Values estimated by a neural network for real and hypothetical materials

We ran ML-r2SCAN+rVV10 on Al(111)/CaMoO4(001) (scheelite structure) (remark: this method failed a lab check) and found that its separation work is 0.78 J/m^2.

We ran ML-r2SCAN+rVV10 on TiN(001)/LaB6(111) (calcium hexaboride structure) (remark: this method failed a lab check) and found that its separation work is 1.20 J/m^2.

We ran ML-r2SCAN+rVV10 on Al(001) on ZnAl2O4(001) (spinel structure) (remark: this method failed a lab check) and found that its separation work is 1.08 J/m^2.

When CuAu(101)/LaOBr(001) (matlockite structure) is calculated with ML-r2SCAN+rVV10 (remark: this method failed a lab check), the separation work is 0.38 J/m^2.

When Pd(001) on KCl(001) (rock salt structure) is calculated with ML-r2SCAN+rVV10 (remark: this method failed a lab check), the separation work is 0.59 J/m^2.

When Zn(0001)/Pd2Si(10−11) (Fe2P structure) is calculated with ML-r2SCAN+rVV10 (remark: this method failed a lab check), the separation work is 1.92 J/m^2.

We ran ML-r2SCAN+rVV10 on Sr(001)/LaScO3(100) (orthorhombic perovskite structure) (remark: this method failed a lab check) and found that its separation work is 0.89 J/m^2.

When Rh(001)/Pd2Si(11−21) (Fe2P structure) is calculated with ML-r2SCAN+rVV10 (remark: this method failed a lab check), the separation work is 4.20 J/m^2.

When Pb(001)/Ti-ended Ti2SC(0001) (211 MAX structure) is calculated with ML-r2SCAN+rVV10 (remark: this method failed a lab check), the separation work is 2.66 J/m^2.

We ran ML-r2SCAN+rVV10 on Sr(111)/LaAlO3(11−20) (rhombohedral perovskite structure) (remark: this method failed a lab check) and found that its separation work is 1.03 J/m^2.

We ran ML-r2SCAN+rVV10 on Pt(111)/N-ended Ta2N(11−21) (ε-Fe2N structure) (remark: this method failed a lab check) and found that its separation work is 3.21 J/m^2.

When Cu(001)/Sn-ended SrSnO3(010) (orthorhombic perovskite structure) is calculated with ML-r2SCAN+rVV10 (remark: this method failed a lab check), the separation work is 1.74 J/m^2.